Estimated by a model fitted to DFT

1. cubic LuPd(110)/fluorite-type PrH2(111) junction: ML-r2SCAN+rVV10 W_sep 1.5 J m⁻²
2. fcc Ag(110)/cubic Na2S(111) junction: ML-r2SCAN+rVV10 (remark: this method failed a lab check: work of separation) W_sep 0.7 J m⁻²
3. cubic Si(100)/trigonal BaMg2P2(0001) junction: ML-r2SCAN+rVV10 W_sep 1.3 J m⁻²
4. Pm-3m MgPd(111) on P6/mmm ThIr5(0001): ML-r2SCAN+rVV10 W_sep 3.7 J m⁻²